Approximate values from a learned model for possibly hypothetical materials

Task: estimate the ML-HSE06 + SOC result for AlAs/GaAs0.8125Sb0.1875 on GaAs(110) (remark: this method failed a lab check).
Answer: hole barrier from the first layer into the second -0.92 eV

Task: estimate the ML-HSE06 hybrid DFT result for Mn2NbIn14Ga2Fe12O48 (space group No. 4).
Answer: predicted band gap 2.38 eV

Q: What does ML-G0W0 with spin-orbit coupling give for TlNbMo2Se6 (space group No. 189)?
A: The predicted band gap is 1.19 eV.

Task: estimate the ML-r2SCAN meta-GGA result for MgNi4Mn5 (space group No. 123).
Answer: predicted band gap 0.00 eV

Task: estimate the ML-r2SCAN meta-GGA result for Zr5As3P2H5 (space group No. 12).
Answer: shear modulus 73 GPa

Task: estimate the ML-r2SCAN+rVV10 result for amorphous As24Hf50S26 (remark: a learned potential made the glass).
Answer: formation energy -1.14 eV/atom

Q: What does an ML model of the study of adsorption in HSE06+D4 (starting from r2SCAN's structures) give for CuPd2F6(010) surface (space group No. 2)?
A: The adsorption energy of COOH by HSE06+D4 is -0.66 eV.

Q: What does ML-r2SCAN+rVV10 with HSE06 band edges give for P63/mmc Tm(0001) on P42/m La2Pd2O5(110) (remark: this method failed a lab check; 4f levels left out)?
A: The electron barrier is 0.74 eV.

Q: What does ML-r2SCAN on a learned potential's paths give for Ba(i) diffusion in Ba2CaNi2Rh4 (space group No. 194) (path: the easiest)?
A: The migration barrier is 0.55 eV.

Task: estimate the ML-r2SCAN+rVV10 result for the Cd(0001)/BeAl2O4(101) interface (remark: this method failed a lab check).
Answer: work of separation 0.67 J/m²

Task: estimate the ML-r2SCAN+rVV10 result for a tetragonal Si3Ge(112) [diamond structure (110)]/orthorhombic CaZrO3(100) junction (remark: this method failed a lab check).
Answer: work of separation 1.84 J/m²

Task: estimate the ML-r2SCAN meta-GGA result for PtAg2Zn5 (space group No. 139).
Answer: plasma frequency 7.64 eV

Q: What does ML-r2SCAN meta-GGA give for Ti3Si3Mo2N9 (space group No. 166)?
A: The shear modulus is 85 GPa.

Task: estimate the ML-r2SCAN+rVV10 with HSE06 band edges result for the RuAl(110)/corundum-type In2O3(01−12) interface.
Answer: electron barrier -0.39 eV

Q: What does ML-r2SCAN+U+rVV10 give for CuTl3O8 (space group Pnna)?
A: The energy of formation is -0.49 eV per atom.

Q: What does ML-r2SCAN meta-GGA give for Rb4Ge2O[B4O8(OH)]2 (space group C2/c)?
A: The hole mass is 20.8 m_e.